Crystal & Space group & Case & Functional & Remark & Result \\
\hline
Hf$_{2}$Ni$_{3}$Pd$_{3}$ & P6$_{3}$/mmc, no. 194 & (20$\bar{2}$1) face & ML-DFT (r2SCAN) & - & surface energy γ 2.21 J/m² \\
ordered LiSbSe$_{0.5}$S$_{1.5}$ & P3m1, no. 156 & - & ML-DFT (r2SCAN) & without LO-TO splitting & ω$_{max}$(Γ) 354 cm-1 \\